Estimates, from a fitted model

# ML-estimated Debye temperature Θ_D [K]; ML-estimated shear modulus [GPa]; ML-estimated melting point [K]
Tb2EuDy2FeSi4 is 303, 54, 1800
Hf5AlTe2 is 231, 56, 2000
Zr(As3Ru)4 is 372, 78, 1500
SrCu1.69Ni0.31As2 is 250, 31.1, 1300
LaCu3AsSO6 is 325, 30.7, 1200
P-3 Cs2Si(AsS3)2 is 166, 8.1, 780
Er10Cd3Co is 197, 28.5, 1200
C2CeIr2 is 289, 81, 2100
MnNiBi is 227, 36.5, 1100
Sn2Sb is 194, 22.9, 580
La3P5Zr is 319, 47.4, 2000
Co2Ga is 394, 64, 1300
ScAl4Mo2 is 525, 90, 1900
Ir0.58Rh0.36Te0.75Se1.25 is 221, 40.3, 1400
AgRbS3Sn is 176, 11.3, 920
Fe3Ge0.79Bi0.21 is 346, 55, 1300
Cd2.97Zn0.03P2 is 224, 23.8, 1100
K(CoTe)2 is 177, 14.7, 1100
NaCeSn is 215, 22.7, 1300
hexagonal B6Sc (P6/mmm) is 828, 86, 2400
Ga0.96Zn0.04 is 290, 31.2, 410
MgAl2 is 443, 27.6, 980
Co(GaP)3 is 437, 60, 1200
Mn27Co16B57 is 775, 148, 1800